The tabulated ML-estimated dielectric constant of Co₀.₁₁Zn₀.₈₉Fe₂O₄ is 14.
% FeHSe2O8: ML-estimated static dielectric constant = 8.5
At ambient conditions the ML-estimated static relative permittivity of BaZrSnO₅ is 26.1.
ML-estimated static dielectric constant (HCuBrO): 7.1